Estimates from a network trained on simulations for known or invented materials.

ML-DFT-r2SCAN run on Al6Sr4O12S [I-43m, cubic] finished: largest shear piezoelectric strain coefficient = 13.9 pC/N
ML-r²SCAN and HSE06 run on Co8V3Te4O22 [I41md, tetragonal] finished: largest shear piezoelectric strain coefficient = 4.2 pC/N
ML-r²SCAN+rVV10 and r²SCAN run on Co4SiGe3Te7 [I-42d, tetragonal] finished: largest shear piezoelectric strain coefficient = 3.7 pC/N
ML-DFT-r2SCAN run on Ag2RaSiSeS3 [P1, triclinic] finished: largest shear piezoelectric strain coefficient = 13.2 pC/N